Surrogate-model predictions

Task: estimate the surrogate r2SCAN+rVV10 result for Fm-3m NiSi2(111) on R32 Ni3S2(01-12).
Answer: interfacial work of separation 2.83 J m⁻²

Q: What does surrogate r2SCAN+rVV10 give for P21/c Pd7Se2(001) on P63/mmc Nb2GaC(0001)?
A: The interfacial work of separation is 4.17 J m⁻².

Task: estimate the surrogate r2SCAN+rVV10 result for P-62m SrP(10-10) on Fd-3m ZnGa2O4(110).
Answer: interfacial work of separation 1.93 J m⁻²

Q: What does surrogate r2SCAN+rVV10 give for SnSb2Te4(0001) on a CaAgAs(10-10) substrate?
A: The interfacial work of separation is 0.82 J m⁻².

Q: What does surrogate r2SCAN+rVV10 give for scandium vanadate (110) on a SrSi6N8(100) substrate?
A: The interfacial work of separation is 2.16 J m⁻².

Q: What does surrogate r2SCAN+rVV10 give for HfRu(100) on a gadolinium titanate (100) substrate (remark: this method failed a lab check: work of separation)?
A: The interfacial work of separation is 2.38 J m⁻².

Task: estimate the surrogate r2SCAN+rVV10 result for ZrW2(111) on a LuMg(110) substrate.
Answer: interfacial work of separation 3.77 J m⁻²

Task: estimate the surrogate r2SCAN+rVV10 result for copper(I) sulfide (100) on a NaInSe2(01-12) substrate.
Answer: interfacial work of separation 0.47 J m⁻²

Task: estimate the surrogate r2SCAN+rVV10 result for I41/amd TbVO4(100) on R-3m RbSmO2(0001).
Answer: interfacial work of separation 0.58 J m⁻²

Task: estimate the surrogate r2SCAN+rVV10 result for zirconium(0001)/tantalum pentoxide (111) (remark: this method failed a lab check: a work of adhesion's change between two substrates).
Answer: interfacial work of separation 2.64 J m⁻²

Q: What does surrogate r2SCAN+rVV10 give for Ce(001) on SrMoO3(110) (cubic perovskite structure) (remark: this method has passed no lab check, and failed one on pairs that react)?
A: The interfacial work of separation is 2.89 J m⁻².

Task: estimate the surrogate r2SCAN+rVV10 result for cobalt disilicide (110) on an AlB2-type yttrium disilicide (10-10) substrate.
Answer: interfacial work of separation 2.22 J m⁻²

Q: What does surrogate r2SCAN+rVV10 give for indium monoselenide (0001) [P-6m2] on a MgAl2Se4(0001) substrate?
A: The interfacial work of separation is 0.25 J m⁻².

Task: estimate the surrogate r2SCAN+rVV10 result for niobium gallium carbide (0001) on a molybdenum disilicide (110) substrate.
Answer: interfacial work of separation 5.1 J m⁻²

Q: What does surrogate r2SCAN+rVV10 give for Pb(111) on Si-ended CoSi(111) (FeSi structure) (remark: this method has passed no lab check, and failed one on pairs that react)?
A: The interfacial work of separation is 1.83 J m⁻².

Task: estimate the surrogate r2SCAN+rVV10 result for Bi2Al4O9(001) on a hafnium triselenide (101) substrate.
Answer: interfacial work of separation 0.28 J m⁻²

Q: What does surrogate r2SCAN+rVV10 give for copper diselenide (101) on a Cu2CdSiTe4(001) substrate (remark: this method failed a lab check: work of separation)?
A: The interfacial work of separation is 0.52 J m⁻².

Q: What does surrogate r2SCAN+rVV10 give for CuZn(110) on RuO2(101) (rutile structure) (remark: this method has passed no lab check, and failed one on pairs that react)?
A: The interfacial work of separation is 1.97 J m⁻².

Task: estimate the surrogate r2SCAN+rVV10 result for palladium silicide (10-10) on a magnesium germanium nitride (100) substrate (remark: this method failed a lab check: work of separation).
Answer: interfacial work of separation 2.43 J m⁻²

Task: estimate the surrogate r2SCAN+rVV10 result for CoSn(0001) on a zirconium disilicide (010) substrate.
Answer: interfacial work of separation 4.28 J m⁻²

Q: What does surrogate r2SCAN+rVV10 give for P-3m1 NiTe2(0001) on C2/m NiPS3(001) (remark: this method failed a lab check: work of separation)?
A: The interfacial work of separation is 0.31 J m⁻².

Task: estimate the surrogate r2SCAN+rVV10 result for Pt6Si5(001) on a bismuth(01-12) substrate.
Answer: interfacial work of separation 1.6 J m⁻²

Q: What does surrogate r2SCAN+rVV10 give for Pnma IrSi(011) on Pmn21 Ag3PSe4(010) (remark: this method failed a lab check: work of separation)?
A: The interfacial work of separation is 1.15 J m⁻².

Task: estimate the surrogate r2SCAN+rVV10 result for cesium hexachloroplumbate(IV) (100) on a rubidium chloride (100) substrate.
Answer: interfacial work of separation 0.14 J m⁻²

Q: What does surrogate r2SCAN+rVV10 give for magnesium iodide (0001) on a silica(001) [I-42d] substrate?
A: The interfacial work of separation is 0.19 J m⁻².

Q: What does surrogate r2SCAN+rVV10 give for Zr3Ge(100) on a rhenium(10-10) substrate?
A: The interfacial work of separation is 4.35 J m⁻².

Task: estimate the surrogate r2SCAN+rVV10 result for Fm-3m TiN(100) on Pnma Ni3B(010).
Answer: interfacial work of separation 3.01 J m⁻²

Q: What does surrogate r2SCAN+rVV10 give for PtSn(10-11) on an indium monotelluride (111) substrate?
A: The interfacial work of separation is 1.75 J m⁻².

Task: estimate the surrogate r2SCAN+rVV10 result for niobium ditelluride (20-1) on a silicon disulfide (100) substrate (remark: this method failed a lab check: work of separation).
Answer: interfacial work of separation 0.15 J m⁻²

Q: What does surrogate r2SCAN+rVV10 give for calcium hexafluoroplatinate (01-12) on a zinc oxide (11-20) substrate?
A: The interfacial work of separation is 0.96 J m⁻².

Task: estimate the surrogate r2SCAN+rVV10 result for I4/mmm MoSi2(101) on P63/mmc Tc(0001).
Answer: interfacial work of separation 4.39 J m⁻²

Q: What does surrogate r2SCAN+rVV10 give for Fm-3m Rb2PtCl6(100) on Ibam Ba2ZnSb2(010)?
A: The interfacial work of separation is 0.54 J m⁻².